ordered NaBr0.25Cl0.75 [P63mc, no. 186]; ML-r2SCAN; hole effective mass mh*: 3.7 m₀
ordered RuSe0.5S1.5 [P3m1, no. 156], Se monovacancy (V_Se); ML-DD-RSH-CAM (remark: further charges may be stable); E(0/−1) - E_VBM: 0.88 eV
Bi6 Pb1 S10 [R-3m, no. 166]; ML-r2SCAN+rVV10; G: 21.1 GPa
Na1 S3 Sn2 [Immm, no. 71]; ML-HSE06; predicted energy band gap: 0.00 eV
Be24Tl10Ga2Se21S11 [Cm], Be migration by the vacancy mechanism, charge: 2, path: the easiest; ML-r2SCAN on a learned potential's paths; diffusion energy barrier: 1.21 eV
Pd2ScAl [Fm-3m], Al and Pd on each other's sites, charge: 0; ML-r2SCAN; formation energy of a close antisite pair: 1.39 eV
Fm-3m KI(100) on Fm-3m LiI(100); ML-r2SCAN+rVV10 with HSE06 band edges; valence band discontinuity ΔEv (positive if higher in KI): -0.29 eV
Ag1 Ba1 Se3 Y1 [Cmcm, no. 63], interstitial H atom (H_i), optimal growth conditions for forming the defect; ML-r2SCAN+rVV10 with HSE06 band edges (remark: further charges may be stable); E_form (EF at midgap): 1.98 eV